Estimated by a model fitted to DFT

At the ML-HSE06 level, iron substituting for hafnium next to scandium at a hafnium site in monoclinic HfO2 shows a complex binding energy, Fe_Hf(-2) + Sc_Hf(-1) → Fe_Hf–Sc_Hf(-3) of -0.36 eV.